Surrogate-model predictions for possibly hypothetical materials (not first-principles results):

Q: What does ML-r²SCAN give for the (112) surface of AlAsO4 (Cmcm) (from the bulk band edges)?
A: The IP is 8.47 eV.

Task: estimate the ML-HSE06 result for C$_{11}$H$_{10}$BrNO$_2$ (P2$_1$).
Answer: high-frequency relative permittivity 2.90

Task: estimate the ML-r²SCAN result for Mg6Zn2GaAg2Au3 (P-4).
Answer: plasma frequency 6.25 eV

Q: What does ML-r²SCAN give for Ga$_8$SbGe$_7$ (F$\bar{4}$3m)?
A: The average linear thermal expansion coefficient at room temperature is 7.4 ppm/°C.

Task: estimate the ML-r²SCAN result for AgRb$_2$As (Cmcm).
Answer: estimated bandgap energy 1.39 eV

Q: What does ML-HSE06 give for RuK$_4$H$_6$ (R$\bar{3}$c)?
A: The high-frequency relative permittivity is 3.03.

Q: What does ML-r²SCAN give for a (100)-oriented Fe$_{13}$Mn$_3$ surface (Amm2)?
A: The specific surface energy is 2.24 J/m2.

Q: What does ML-r²SCAN give for the (10-1) surface of Ba2ZnAs6O12 (P-1) (from the bulk band edges)?
A: The IP is 5.61 eV.